Estimated by a model fitted to DFT

A C_O-Te_O pair in monoclinic zirconia in P21/c was studied in ML-predicted HSE06 (remark: shallow levels aren't counted), where its (4+/6+) transition level above the valence band equals 2.49 eV.

Ga on C's site next to Hf on C's site in 4H-SiC in P63mc was studied in estimated HSE06 (remark: shallow levels aren't counted), where its (1+/2+) double donor level above the valence band equals 0.74 eV.

A C_O-Li_Hf pair in HZO in Pc (an ordered alloy) was studied in ML-estimated HSE06 (remark: shallow levels aren't counted), where its (5−/3−) transition level above the valence band equals 4 eV.

Within ML-HSE06, Ge on Si's site next to interstitial Na in β-Si3N4 in P63/m (remark: shallow levels aren't counted) is found to have a (3−/1−) transition level above the valence band of 5.74 eV.

A F_O-Nb_Al pair in rhombohedral lanthanum aluminate was studied in ML-HSE06 (remark: shallow levels aren't counted), where its (1+/2+) double donor level above the valence band equals 4.11 eV.

Within ML-predicted HSE06, a Mo_Ga-V_As pair in zinc-blende gallium arsenide (remark: shallow levels aren't counted) is found to have a (2−/1−) double acceptor level above the valence band of 1.22 eV.

Ga on In's site next to interstitial Co in bixbyite In2O3 in Ia-3 was studied in ML-predicted HSE06 (remark: shallow levels aren't counted), where its (1+/2+) double donor level above the valence band equals 2.03 eV.

A Cl_As-Fe_i pair in c-boron arsenide was studied in ML-HSE06 (remark: shallow levels aren't counted), where its (1+/2+) double donor level above the valence band equals 0.57 eV.

An As_O-Re_Zn pair in wurtzite zinc oxide was studied in ML-predicted HSE06 (remark: shallow levels aren't counted), where its (0/1+) donor level above the valence band equals 2.52 eV.

Within surrogate HSE06, an As_N-Be_Al pair in w-aluminum nitride (remark: shallow levels aren't counted) is found to have a (1+/2+) double donor level above the valence band of 0.98 eV.

Within estimated HSE06, a complex of boron at the zinc position and an iron interstitial defect in zinc-blende ZnS (remark: shallow levels aren't counted) is found to have a (2+/3+) triple donor level above the valence band of 0.54 eV.

Within ML-HSE06, a P_O-O_i pair in IGZO in P2/m (an ordered alloy) (remark: shallow levels aren't counted) is found to have a (3+/5+) transition level above the valence band of 0.66 eV.

Within ML-estimated HSE06, an Al-for-Hf substitution complexed with the vanadium interstitial in m-hafnium oxide (remark: shallow levels aren't counted) is found to have an acceptor ionization energy (1−/0) of 4.4 eV.

A W_Al-W_Al pair in zinc-blende aluminum arsenide was studied in surrogate HSE06 (remark: shallow levels aren't counted), where its (2+/3+) triple donor level above the valence band equals 0.25 eV.

Within surrogate HSE06, Si on O's site next to Sn on Al's site in theta-Al2O3 in C2/m (remark: shallow levels aren't counted) is found to have a (3+/5+) transition level above the valence band of 1.32 eV.

F on O's site next to Si on Sr's site in tetragonal SrTiO3 in I4/mcm was studied in ML-predicted HSE06 (remark: shallow levels aren't counted), where its (1+/3+) transition level above the valence band equals 3 eV.

A Lu_Si-N_Si pair in diamond cubic silicon in Fd-3m was studied in ML-estimated HSE06 (remark: shallow levels aren't counted), where its acceptor ionization energy (1−/0) equals 1 eV.

Within estimated HSE06, a Cu_i-F_i pair in wurtzite gallium nitride (remark: shallow levels aren't counted) is found to have a (0/1+) donor level above the valence band of 0.94 eV.

Within ML-HSE06, a Li_B-Si_B pair in boron nitride in F-43m (remark: shallow levels aren't counted) is found to have an acceptor ionization energy (1−/0) of 1.19 eV.

A Mg_Sn-N_O pair in rutile tin dioxide in P42/mnm was studied in ML-predicted HSE06 (remark: shallow levels aren't counted), where its (3+/4+) transition level above the valence band equals 0.62 eV.

Within ML-predicted HSE06, Ti on W's site next to Ti on W's site in 2H-WSe2 in P63/mmc (remark: shallow levels aren't counted) is found to have an acceptor ionization energy (1−/0) of 0.1 eV.

A B_La-Ge_La pair in hexagonal lanthanum oxide in P-3m1 was studied in ML-HSE06 (remark: shallow levels aren't counted), where its (3+/4+) transition level above the valence band equals 0.17 eV.

A Sb_C-H_i pair in cubic diamond (carbon) was studied in ML-HSE06 (remark: shallow levels aren't counted), where its (0/1+) donor level above the valence band equals 2.49 eV.

Within surrogate HSE06, a Sb_Si-Sn_Si pair in alpha-quartz silica (remark: shallow levels aren't counted) is found to have a (1−/1+) transition level above the valence band of 4.47 eV.